Machine-learning estimates, not calculations

ML-r²SCAN+rVV10 gives P6/mmm YCu5(11-21) on Im-3m W(110) a work of separation of 3.81 J/m².